ZrIn (space group Cmcm), (101) surface by ML-DFT (r2SCAN) => γ_surf 1.2 J m-2
NbZr2C3(120) (space group Pnma) by ML-DFT (r2SCAN) => γ_surf 1.6 J m-2
Sn7InBa8O24(010) (space group P-1) by ML-DFT (r2SCAN) => γ_surf 1.2 J m-2
MoBa3O6(12-32) (space group R-3) by ML-r2SCAN+rVV10 => γ_surf 0.8 J m-2
SnBe16Mg15S32(100) (space group I-4m2) by ML-DFT (r2SCAN) => γ_surf 0.6 J m-2
Bi9TlNb3Sb3(010) (space group C2/m) by ML-DFT (PBEsol) => γ_surf 0.4 J m-2
Cd3Sr2CaF12(100) (space group Pmm2) by ML-r2SCAN+rVV10 => γ_surf 0.8 J m-2
BST 50/50(001) (space group P4/mmm) by ML-r2SCAN+rVV10 => γ_surf 1.4 J m-2
IrAu2 (space group Fm-3m), (110) surface by ML-DFT (r2SCAN) => γ_surf 1.2 J m-2
Zn9CuPd2(011) (space group P-1) by ML-DFT (r2SCAN) => γ_surf 1.1 J m-2
Ni18Sc6Si11(001) (space group Immm) by ML-DFT (r2SCAN) => γ_surf 2.0 J m-2
Cr3Ta5(111) (space group I4/mcm) by ML-DFT (r2SCAN) => γ_surf 2.9 J m-2
SnAgGeO5(10-1) (space group C2/c) by ML-DFT (r2SCAN) => γ_surf 0.9 J m-2
W2TeSe2S (space group P3m1), (11-20) surface by ML-r2SCAN+rVV10 => γ_surf 1.6 J m-2
Ag4Pd15Th(01-13) (space group P-3m1) by ML-DFT (r2SCAN) => γ_surf 1.4 J m-2
Ga7AlHf8O24(100) (space group P2_1/m) by ML-DFT (r2SCAN) => γ_surf 0.8 J m-2
CdAs2Cl2(01-18) (space group R-3m) by ML-DFT (r2SCAN) => γ_surf 0.3 J m-2
Zn2Ni5Rh (space group Amm2), (001) surface by ML-DFT (r2SCAN) => γ_surf 2.0 J m-2
Ni3In (space group I4/mmm), (105) surface by ML-DFT (r2SCAN) => γ_surf 1.6 J m-2
GdLiSiO4(120) (space group Pnma) by ML-DFT (r2SCAN) => γ_surf 1.1 J m-2
Cd2TeS (space group Pmc21), (010) surface by ML-DFT (r2SCAN) => γ_surf 0.3 J m-2
Mn4ZnGeN2 (space group P-6m2), (0001) surface by ML-DFT (r2SCAN) => γ_surf 1.3 J m-2
V8NbCsO23(11-2) (space group C2/m) by ML-DFT (r2SCAN) => γ_surf 0.4 J m-2
Ta3Si2(102) (space group I-42m) by ML-DFT (r2SCAN) => γ_surf 2.4 J m-2
K2Cs4SbAs(0001) (space group P-6m2) by ML-r2SCAN+rVV10 => γ_surf 0.2 J m-2
MnS6Pb(10-11) (space group P6_3/mmc) by ML-DFT (r2SCAN) => γ_surf 0.2 J m-2
RhFe2BO6(011) (space group P2_12_12_1) by ML-r2SCAN+U => γ_surf 1.4 J m-2
LaNbO4 (space group P21/c), (012) surface by ML-DFT (r2SCAN) => γ_surf 0.8 J m-2
P4Te3(012) (space group Pnma) by ML-r2SCAN+rVV10 => γ_surf 0.2 J m-2
Nb6TaHf7 (space group R-3), (13-41) surface by ML-DFT (r2SCAN) => γ_surf 2.1 J m-2
CoAlGd2O6(010) (space group P2_1/c) by ML-DFT (r2SCAN) => γ_surf 1.8 J m-2
Bi2Sn4In5(15-1) (space group C2/m) by ML-DFT (r2SCAN) => γ_surf 0.3 J m-2